Surrogate-model predictions

Compound & Method & W_sep [J m-2] \\
\hline
Ru7B3(0001) (P6_3mc)/La(111) (Fm-3m) & surrogate r²SCAN+rVV10 & 4.41 \\